Wherever a method is named below, the value is a machine-learned estimate of what it would give, not a calculation or measurement. Some random noise has been added.

For the F_i defect attached to the In3V cluster in Ge, the capture energy (drop in energy on adding one neutral interstitial to the neutral cluster) at the estimated HSE06 hybrid DFT level of theory is 2.1 eV.
The estimated HSE06 hybrid DFT prediction for the binding energy (positive if they attract) (between neutral defects) of the Cl–Au complex (Clᵢ–Auᵢ) in diamond-cubic germanium is about 0.82 eV.
We report the estimated HSE06 hybrid DFT binding energy E$_{b}$ (positive means attraction) for neutral defects for the Ta–Ti complex (Ta$_{\mathrm{i}}$–Ti$_{\mathrm{Ge}}$) in α-Ge as 2.1 eV.
With estimated HSE06 hybrid DFT, the E_bind (positive if bound) for neutral pair from neutral constituents for a pair made of an Ag substitutional on Si and a Pd substitutional on Si in zinc-blende Si0.5Ge0.5 (F-43m, no. 216, ordered alloy phase) is 0.1 eV.
In estimated HSE06 hybrid DFT, the binding energy Eb for neutral pair from neutral constituents (energy cost of separating the pair) associated with a complex of a vanadium-for-Ge substitution and a Be-for-Ge substitution in zinc-blende SiGe (ordered arrangement of the alloy atoms) is 1.5 eV.
Evaluating the association energy (positive if bound) for neutral defects for a substitutional Ge impurity complexed with a vanadium interstitial in diamond cubic silicon (Fd-3m, No. 227) with estimated HSE06 hybrid DFT gives about 0.45 eV.
We consider the O_i defect held at the vacancy-centred B3V cluster in diamond cubic Si (Fd-3m), for which the estimated HSE06 hybrid DFT neutral-interstitial binding energy is 2.1 eV.
For the neutral-interstitial binding energy of diamond cubic Si (Fd-3m) containing an extra scandium atom between lattice sites attached to a complex of one vacancy and two As on adjoining lattice sites, estimated HSE06 hybrid DFT yields 3.1 eV.
Note that the estimated HSE06 hybrid DFT pair binding energy (neutral defects, energy released on pairing) for a C–Pd defect pair (C_Ge–Pd_Si) in zincblende SiGe (ordered alloy) is 1.0 eV.
Modelling the B–Nb complex (B$_\text{i}$–Nb$_\text{Ge}$) in zinc blende SiGe (an ordered alloy) with estimated HSE06 hybrid DFT, one finds that the binding energy of the complex (isolated defects minus complex) for neutral pair from neutral constituents is 1.94 eV.
The estimated HSE06 hybrid DFT functional places the interstitial-to-cluster binding energy for the nitrogen interstitial trapped by the vacancy-dopant cluster Bi3V in diamond-cubic Ge (Fd-3m) (remark: all defects neutral) at 1.6 eV.
